At the ML-r2SCAN shifted to the HSE06 gap level, Na6UO6 (P4/ncc, no. 130) shows a constringence of 29.